Estimated by a model fitted to DFT

formula	theory	remark	interfacial work of separation [J m⁻²]
TiO2-terminated BaTiO₃(001) with a TiAl(101) overlayer	estimated r2SCAN+rVV10	this method failed a lab check: a work of adhesion's change between two substrates	2.32
P4/nmm WO3(001) on P4/nmm TmOI(001)	estimated r2SCAN+rVV10	-	0.2